A fitted model's guesses for possibly hypothetical materials (not simulated directly):

InPdGe in Pnma, orthorhombic; ML-r²SCAN; magnetic moment per atom 0.000 Bohr magnetons per atom
Li₃DyMo₃Se₆ in P-1, triclinic; ML-HSE; birefringence 0.453